Machine-learning estimates, not calculations

When a TiTe2(0001)/Ca2AsI(0001) stack is calculated with ML-r2SCAN+rVV10 (remark: this method failed a lab check: work of separation), the W_sep is 0.16 J m-2.
When P-3m1 Ni2In3(01-11) on Fm-3m Ac(100) is calculated with ML-r2SCAN+rVV10, the W_sep is 2.04 J m-2.
When a tetragonal GeO2(100)/Ba3V2O8(01-15) stack is calculated with ML-r2SCAN+rVV10, the W_sep is 0.75 J m-2.
We ran ML-r2SCAN+rVV10 on a Cr3Si(100)/Mn2Au(001) stack and found that its W_sep is 4.53 J m-2.
We ran ML-r2SCAN+rVV10 on Cmcm ScGe(001) on Im-3m Na(110) and found that its W_sep is 0.81 J m-2.
When a ZrN(100)/LaBr3(11-20) stack is calculated with ML-r2SCAN+rVV10 (remark: this method failed a lab check: work of separation), the W_sep is 0.8 J m-2.
When Be(0001) on LaGaO3(120) (orthorhombic perovskite structure) is calculated with ML-r2SCAN+rVV10 (remark: this method failed a lab check: a work of adhesion's change between two substrates), the W_sep is 1.55 J m-2.
When a W2B(001)/Yb(100) stack is calculated with ML-r2SCAN+rVV10, the W_sep is 2.94 J m-2.
We ran ML-r2SCAN+rVV10 on an YCu5(11-21)/Ba2HfS4(110) stack (remark: this method failed a lab check: work of separation) and found that its W_sep is 1.27 J m-2.
We ran ML-r2SCAN+rVV10 on a TiO(20-1)/Ag(100) stack and found that its W_sep is 2.04 J m-2.
We ran ML-r2SCAN+rVV10 on Pm-3m NbIr3(110) on P63/mmc Ti2AlC(0001) and found that its W_sep is 6.17 J m-2.
We ran ML-r2SCAN+rVV10 on a CrSb(10-10)/Cs2O(10-14) stack (remark: this method failed a lab check: work of separation) and found that its W_sep is 0.83 J m-2.
We ran ML-r2SCAN+rVV10 on Pnma Cr3C2(001) on Fm-3m CaS(100) (remark: this method failed a lab check: work of separation) and found that its W_sep is 1.48 J m-2.
When an AcH2(111)/CuAl2(110) stack is calculated with ML-r2SCAN+rVV10, the W_sep is 1.66 J m-2.
We ran ML-r2SCAN+rVV10 on a Ge(110)/Si(111) stack and found that its W_sep is 2.33 J m-2.
When a TaSe3(10-1)/tetragonal ZrO2(101) stack is calculated with ML-r2SCAN+rVV10 (remark: this method failed a lab check: work of separation), the W_sep is 0.29 J m-2.
We ran ML-r2SCAN+rVV10 on Fddd SrN6(011) on Pnma LaInO3(001) and found that its W_sep is 1.19 J m-2.
We ran ML-r2SCAN+rVV10 on an IrO2(101)/YSe(100) stack and found that its W_sep is 3.35 J m-2.
We ran ML-r2SCAN+rVV10 on a Ta(110)/ZnSnSb2(110) stack (remark: this method failed a lab check: work of separation) and found that its W_sep is 2.45 J m-2.
When an YPt3(110)/Tb2O2Te(103) stack is calculated with ML-r2SCAN+rVV10 (remark: this method failed a lab check: work of separation), the W_sep is 2.15 J m-2.
We ran ML-r2SCAN+rVV10 on a Pd2B(010)/TiN(100) stack and found that its W_sep is 1.83 J m-2.
We ran ML-r2SCAN+rVV10 on a Ti2O(0001)/LiGa(111) stack and found that its W_sep is 2.13 J m-2.
We ran ML-r2SCAN+rVV10 on a tetragonal MoO2(101)/Cu(100) stack and found that its W_sep is 1.88 J m-2.
We ran ML-r2SCAN+rVV10 on I4/mmm In(101) on I-42d ZnGeAs2(100) (remark: this method failed a lab check: work of separation) and found that its W_sep is 1.18 J m-2.